# Values estimated by a neural network for possibly hypothetical materials

Cmcm BaPd(010) on R-3m B(11-20) by ML-r2SCAN+rVV10 with HSE06 band edges (remark: this method failed a lab check) -> Φ_Bn 1.78 eV
Fm-3m Pd(111) on Pc Ag2ZnSiS4(010) by ML-r2SCAN+rVV10 with HSE06 band edges (remark: this method failed a lab check) -> Φ_Bn 1.51 eV
Pm-3m MgPd(110) on R-3c NdAlO3(01-12), fit 3 by ML-r2SCAN+rVV10 with HSE06 band edges (remark: this method failed a lab check; 4f levels left out) -> Φ_Bn 2.25 eV
Im-3m Ta (110)/P6₃/mmc InGaO₃ (11-20) interface by ML-r2SCAN+rVV10 with HSE06 band edges (remark: this method failed a lab check) -> Φ_Bn -0.22 eV
I4/mmm In (101)/F-43m GaSb (110) interface by ML-r2SCAN+rVV10 with HSE06 band edges (remark: this method failed a lab check) -> Φ_Bn 0.59 eV
Fm-3m ScSb (100)/R-3m KSmS₂ (10-14) interface by ML-r2SCAN+rVV10 with HSE06 band edges (remark: this method failed a lab check; 4f levels left out) -> Φ_Bn 0.86 eV
P4₂/mnm Ti₂N (111)/P2/c InNbO₄ (010) interface by ML-r2SCAN+rVV10 with HSE06 band edges (remark: this method failed a lab check) -> Φ_Bn 0.73 eV
Fd-3m TiW (111) [bcc (111)]/P6₃mc AlN (10-10) interface by ML-r2SCAN+rVV10 with HSE06 band edges (remark: this method failed a lab check) -> Φ_Bn 2.33 eV
Pm-3m PdCu₃ (110)/P4₂/mnm MgF₂ (110) interface by ML-r2SCAN+rVV10 with HSE06 band edges (remark: this method failed a lab check) -> Φ_Bn 2.74 eV
Cmcm HfSi₂ (010)/F-43m HoNiSb (100) interface by ML-r2SCAN+rVV10 with HSE06 band edges (remark: this method failed a lab check; 4f levels left out) -> Φ_Bn 0.17 eV
Pm-3m HoRh(100) on Fm-3m Li2Te(111), fit 4 by ML-r2SCAN+rVV10 with HSE06 band edges (remark: this method failed a lab check; 4f levels left out) -> Φ_Bn 0.90 eV
P-3m1 TiTe2(0001) on P43212 Y2Ge2O7(001) by ML-r2SCAN+rVV10 with HSE06 band edges (remark: this method failed a lab check) -> Φ_Bn 3.05 eV